A fitted model's guesses for real and hypothetical materials (not calculations)

ML-r²SCAN run on Er₁₀Bi₂Pt₂Sn₇Ge₃O₄₂ [C2/m] finished: electronic permittivity = 4.72
ML-HSE run on ZrSn2S4 [Pbam] finished: electronic permittivity = 7.99
ML-HSE run on Sr₁₀TiCr₃In₃O₂₀ [P1] finished: electronic permittivity = 4.14
ML-r²SCAN and r²SCAN+rVV10 run on AgMn2InTe4 [I-42m] finished: electronic permittivity = 7.70